* CaZr(AsO$_4$)(PO$_4$) in No. 119: ML-DFT (r2SCAN) estimated bandgap energy 4.6 eV
* Sr$_{14}$Sc$_7$NbV$_2$Pt$_7$O$_{48}$ in No. 129: ML-hybrid DFT (HSE06) estimated bandgap energy 0.1 eV
* Cd4TeSe2S in I-42m, Co on Cd's site, in the growth that favours it most: ML-r2SCAN+rVV10 with HSE06 band edges (remark: further charges may be stable) formation energy ΔE$_f$ with the Fermi level at the center of the bandgap 0.4 eV
* Cu$_{55}$Au$_4$Si$_7$ in No. 2: ML-DFT (r2SCAN) incompressibility 160 GPa
* amorphous Ge79Zr9Bi6Ti6 oxide: ML-r2SCAN+rVV10 (remark: a learned potential made the glass) modulus of elasticity 48 GPa
* Co$_3$La$_4$O$_6$F$_6$ in No. 146: ML-r2SCAN+U (remark: without LO-TO splitting) highest phonon wavenumber at q = 0 (without LO–TO splitting) 591 cm-1
* interface of Ga$_{0.5625}$Al$_{0.4375}$Sb with ZnTe on InAs(001): ML-HSE06 + SOC (remark: this method failed a lab check) CBM of ZnTe relative to Al$_{0.4375}$Ga$_{0.5625}$Sb 0.2 eV
* interface between a-Al$_{0.8}$Ga$_{0.2}$O$_{1.5}$ and 4H-SiC: ML-r2SCAN with hybrid band edges (remark: a learned potential made the glass; this method failed a lab check) conduction-band offset ΔE$_c$ (Al$_{0.8}$Ga$_{0.2}$O$_{1.5}$ minus 4H-SiC) 0.4 eV
* La$_4$Hf$_2$Al$_5$ in No. 10: ML-DFT (r2SCAN) estimated bandgap energy 0.0 eV
* BCuSb in Cm: ML-DFT (r2SCAN) estimated bandgap energy 0.0 eV
* Y$_3$Ti/a-SiO$_2$ stack: ML-DFT (r2SCAN) (remark: a learned potential made the glass; this method failed a lab check) WF_eff 3.2 eV
* trigonal SnSe$_2$ (0001) grown on cubic SiGe (110): ML-r2SCAN+rVV10 with HSE06 band edges VBM of SnSe$_2$ relative to SiGe -0.6 eV
* SiS$_2$ (silicon disulfide) in No. 72, (010) slab, from the bulk band edges: ML-hybrid DFT (HSE06) ionization potential (IP) 6.9 eV
* Al$_2$GeO$_4$(OH)$_2$ in No. 15: ML-r2SCAN+rVV10 modulus of rigidity 76 GPa
* BaMg$_2$(CO$_3$)$_2$F$_2$ in No. 143, oxygen on the fluorine site, in the growth that favours it most: ML-r2SCAN with HSE06 band edges (remark: further charges may be stable) formation energy ΔE$_f$ with the Fermi level at the center of the bandgap 0.6 eV
* two-layer TiMnS$_4$: ML-r2SCAN+rVV10 (remark: this method failed a lab check) ideal work of separation 0.32 J/m²
* P63/mmc Na3As(10-10) on P42/mnm MgH2(100): ML-r2SCAN+rVV10 with HSE06 band edges VBM of Na$_3$As relative to MgH$_2$ 2.9 eV
* orthorhombic dysprosium iron boride (DyFe₅B₂) in Immm, No. 71, (010) surface: ML-RPBE ΔE_O (RPBE) -1.7 eV
* Li$_6$MgO$_4$ (111) surface in No. 227: ML-DFT (r2SCAN) ionization potential (IP) 3.9 eV
* Ir (001)/KMgF$_3$ (110) stack: ML-r2SCAN+rVV10 with HSE06 band edges n-type Schottky barrier 4.1 eV
* triclinic HfZrO$_4$ (110) [baddeleyite (110)] on top of trigonal Te (10$\bar{1}$0): ML-r2SCAN+rVV10 (remark: this method failed a lab check) work of separation W$_{sep}$ 0.5 J/m²
* CaGa$_2$As$_2$ in No. 166, arsenic-site silicon: ML-r2SCAN with HSE06 band edges (remark: further charges may be stable) acceptor ionization energy (0/−) 0.0 eV
* KScBr$_4$ in No. 15: ML-r2SCAN+rVV10 (remark: without LO-TO splitting) highest phonon wavenumber at q = 0 (without LO–TO splitting) 281 cm-1
* SiVO$_3$ in No. 148: ML-DFT (r2SCAN) m$_h$* 11 mₑ